{"compound": "4H-SiC with an amorphous Zr0.9B0.1O1.95 overlayer", "method": "ML-r2SCAN with hybrid band edges", "remark": "a learned potential made the glass; this method failed a lab check", "conduction-band offset (Zr0.9B0.1O1.95 minus 4H-SiC) [eV]": 0.41}
{"compound": "4H-SiC with an amorphous In0.8Ti0.2O1.6 overlayer", "method": "ML-r2SCAN with hybrid band edges", "remark": "a learned potential made the glass; this method failed a lab check", "conduction-band offset (In0.8Ti0.2O1.6 minus 4H-SiC) [eV]": -1.85}